formula, space group, theory, γ_surf [J/m2]
Al2SiTe(11-2) slab, No. 12, ML-DFT-r2SCAN, 0.49